# Surrogate-model predictions for known or invented materials (not calculations)

Crystal  Theory  Interface energy per unit area [J m-2]
AlSb(110) with a Bi overlayer  ML-DFT-r2SCAN  0.53
CdSe(0001) with a ScCu overlayer  ML-DFT-r2SCAN  -1.41
GaSb(100) with a TiGe2 overlayer  ML-DFT-r2SCAN  1.08
AlAs(110) with an IrSi overlayer  ML-DFT-r2SCAN  1.33
c-BN(110) with a Mo2B overlayer  ML-DFT-r2SCAN  4.24
NbN on AlGaAs2(110)  ML-DFT-r2SCAN  0.52
Si(110) with a La2Ni3 overlayer, with Cl segregated at the interface  ML-DFT-r2SCAN  -1.71
diamond(111) with a Lu3Si5 overlayer  ML-DFT-r2SCAN  2.75
AlAs(110) with a ScNi overlayer  ML-DFT-r2SCAN  -0.20
VPd2 on β-Ga2O3(100)  ML-DFT-r2SCAN  1.16
ZnO(0001) with a Gd3Si5 overlayer  ML-DFT-r2SCAN  -3.55
diamond(111) with a ScPt overlayer  ML-DFT-r2SCAN  2.81
Si(111) with a RhPb2 overlayer  ML-DFT-r2SCAN  -0.01
Ca5Ag3 on c-BN(001)  ML-DFT-r2SCAN  3.14
NbGe2 on AlSb(001)  ML-DFT-r2SCAN  1.23
ZnSe(110) with a Mg2Y overlayer  ML-DFT-r2SCAN  -1.63